Task: estimate the ML-DFT (r2SCAN) result for Nb3KO8 [Cmcm].
Answer: static dielectric constant 16

Task: estimate the ML-DFT (r2SCAN) result for RhBiTiCa4O9 [P321].
Answer: predicted band gap 2.1 eV

Task: estimate the ML-r2SCAN+rVV10 with HSE06 band edges result for 1L-SnS2 on a Mg(0001) electrode (remark: this method failed a lab check).
Answer: electron barrier 0.5 eV

Task: estimate the ML-DFT (r2SCAN) result for ZnTeO4 [I41/amd].
Answer: hole mass 2.7 m_e

Task: estimate the ML-DFT (r2SCAN) result for the a-SiO2/molybdenum oxide/a-HfO2 heterostructure with an interlayer cation sheet density of 3.6×10¹⁴ cm⁻² (remark: a learned potential made the glass; this method failed a lab check; the HfO2 is largely crystalline).
Answer: threshold shift -0.25 V

Task: estimate the ML-r2SCAN with HSE06 band edges result for Ca on Y's site in YPO4 [I41/amd] (remark: further charges may be stable).
Answer: transition level above valence band (0/-1) 1.1 eV

Q: What does ML-DFT (r2SCAN) give for AlZnIrHf [F-43m]?
A: The predicted band gap is 0.1 eV.

Q: What does ML-DD-RSH-CAM give for S vacancy in Mg4Se3S [Pmn21] (remark: further charges may be stable)?
A: The transition level above valence band (0/-1) is 4.6 eV.

Task: estimate the ML-hybrid DFT (HSE06) result for Cl at the O position (ClO) in tetragonal inverse spinel SnMg2O4 (remark: further charges may be stable).
Answer: transition level above valence band (+1/0) 4.5 eV

Q: What does ML-hybrid DFT (HSE06) give for DyKSiO4 [Pnma]?
A: The static dielectric constant is 9.

Q: What does ML-hybrid DFT (HSE06) give for Rb9Co5O11 [P-1]?
A: The predicted band gap is 2.8 eV.

Q: What does ML-r2SCAN with HSE06 band edges give for Mg on Cu's site in Cu2V2O7 [C2/m] (in the growth that favours it most) (remark: further charges may be stable)?
A: The formation energy with Fermi level in mid gap is 0.5 eV.